# Machine-learning estimates for known or invented materials (not calculations)

Formula & Symmetry & Case & Theory & Remark & Result \\
\hline
F-43m CuI(110) on F-43m ScAs(100) & - & - & ML-r2SCAN+rVV10 with HSE06 band edges & - & valence band offset ΔE_v (positive if lower in the substrate) 0.0 eV \\
monoclinic Sc8Zr4In & C2/m & (0 0 1) face & ML-DFT (r2SCAN) & - & WF 3.6 eV \\
trigonal RbNaTa2F12 & P-3m1 & - & ML-DFT (r2SCAN) & - & r2SCAN high-frequency relative permittivity 2.0 \\
glassy Si53B42O5 (2.349 g/cc) & - & - & ML-r2SCAN+rVV10 & a learned potential made the glass & formation energy per atom 0.1 eV/atom \\
rhombohedral Nd3O3Se & R-3 & - & ML-DFT (r2SCAN) & - & ε_inf 7.2 \\
rhombohedral ScLuO3 & R3c & - & ML-HSE06, on the structure from r2SCANh & - & HSE06 electronic dielectric constant 3.9 \\
Ag(110) (Fm-3m)/BaAgP(0001) (P63/mmc) stack & - & - & ML-r2SCAN+rVV10 with HSE06 band edges & this method failed a lab check & n-type barrier height 0.9 eV \\
β-(Al0.125Ga0.875)2O3/β-Ga2O3, coherently strained to (010)-oriented β-In0.25Ga1.75O3 & - & - & an ML model of a dielectric-dependent hybrid+SOC & this method failed a lab check & valence band offset ΔE_v (positive if lower in the second layer) 0.0 eV \\
tetragonal Be2GeSiAs4 & I-4 & interstitial H (H(i)) & an ML model of the study of a defect (r2SCAN, against HSE06's band edges) & further charges may be stable & ΔH_f of the defect at E_F = E_VBM + E_g/2 in its most favorable growth limit 2.1 eV \\
tetragonal Al3InAg4Se2S6 & I-42d & - & ML-hybrid DFT (HSE06) & - & ε_inf 5.4 \\
monoclinic Sr2MgTeO6 & C2/m & - & ML-hybrid DFT (HSE06) & - & enthalpy of formation -2.4 eV/atom \\
BiOF & P-1 & (001) surface, from the bulk band edges & ML-hybrid DFT (HSE06) & - & ionization energy 6.9 eV \\
monoclinic Cd2Ge3O8 & C2/m & - & ML-hybrid DFT (HSE06) & - & estimated energy gap 3.6 eV \\
NaTaO3/KNbO3, coherently strained to (001)-oriented Sr0.5Ca0.5HfO3 & - & - & an ML model of a dielectric-dependent hybrid+SOC & this method failed a lab check & conduction band offset ΔE_c (positive if lower in the first layer) -0.9 eV \\
orthorhombic NaMnO2 & Cmcm & - & ML-r2SCAN+U & - & G 53 GPa \\
monoclinic Al2Ge2O7 & P21/c & - & ML-DFT (r2SCAN) & - & average lattice thermal conductivity κ_L at 300 K without isotope scattering (Boltzmann transport equation, r2SCAN) 11 W/(m K) \\
Al2SiO5 & C2/c & - & ML-DFT (r2SCAN) & - & mean linear CTE at 300 K 5 10⁻⁶/K \\
hexagonal SmAg2Si3 & P6/mmm & (10-11) face & ML-DFT (r2SCAN) & - & surface energy γ 0.9 J m⁻² \\
orthorhombic In5N6Au & Immm & - & ML-DFT (r2SCAN) & - & unscreened plasma frequency 2.1 eV \\
RhSn on ZnSe(110) & - & - & ML-r2SCAN with HSE06 band edges & this method failed a lab check & n-type barrier height 1.1 eV \\
monoclinic Ti4Zn3Si3Ag6Te12Se18 & Pc & (0 1 0) face & ML-DFT (r2SCAN) & - & energy of oxygen adsorption with the regularized-restored SCAN (r²SCAN) functional 0.6 eV \\
monoclinic Ga3PSe3 & P21/c & - & ML-DFT (r2SCAN) & - & r2SCAN high-frequency relative permittivity 7.2 \\
Ba(110) on TeO2(101) (paratellurite structure) & - & - & ML-r2SCAN+rVV10 with HSE06 band edges & - & n-type barrier height 1.2 eV \\
orthorhombic KB3O5 & P212121 & - & ML-DFT (r2SCAN) & - & ε(0) 5.2 \\
MnIrS3 & R-3 & (11-20) surface & ML-DFT-PBEsol & - & surface energy γ 1.0 J m⁻² \\
monoclinic C5H4P2O4Zn & P21/c & - & ML-r2SCAN+rVV10 & - & G 11 GPa \\
Cu(111) on Al-terminated AlB2(10−14) & - & - & ML-r2SCAN+rVV10 & this method failed a lab check & work of separation 2.8 J m⁻² \\
trigonal Ca3LaH9 & P3m1 & neutral La vacancy (VLa), La-rich & ML-DFT (r2SCAN) & - & formation energy E_f 5.3 eV \\
glassy Bi0.48Al0.36Y0.16O0.6N0.6 & - & - & ML-r2SCAN+rVV10 & a learned potential made the glass & mass density (ρ) 6.3 g/cm3 \\
monoclinic SrCo4O7 & C2/c & (2 0 -1) face & ML-DFT (r2SCAN) & - & surface energy γ 1.0 J m⁻² \\
triclinic C14H14ClNO4 & P-1 & - & ML-r2SCAN+rVV10 & - & hole effective mass m_p* 10 m₀ \\
trigonal W3MoSe4S4 & P3m1 & - & ML-r2SCAN+rVV10 & without LO-TO splitting & highest optical phonon frequency at Γ 444 cm^-1 \\